# Properties predicted by machine learning for materials that may not exist (not first-principles results)

Formula  Symmetry  Method  Imaginary dielectric function ε2 (interband only) at 0.75 eV
V3SiC  Cmcm, orthorhombic  ML-r2SCAN  52
PdMg2  I4/mcm, tetragonal  ML-r2SCAN  43.1
Ti2MnBPd2Al2  P-4m2, tetragonal  ML-r2SCAN  33.7
Au5MgGe  P4/mmm, tetragonal  ML-r2SCAN  43.9
AuP  Cmcm, orthorhombic  ML-r2SCAN  3.49
AuZn2La8  C2/m, monoclinic  ML-r2SCAN  66
Zn2Pt9Ga  P4/mmm, tetragonal  ML-r2SCAN  39.9
Co3N  Cmcm, orthorhombic  ML-r2SCAN  47.9
Chevrel phase Mo6CaS8  -  ML-r2SCAN  4.85
Au4La3Ca  I4/mmm, tetragonal  ML-r2SCAN  33.3
Ta2CuBa  R3m, rhombohedral  ML-r2SCAN  31.4
AgPrSi  P6_3/mmc, hexagonal  ML-r2SCAN  20.3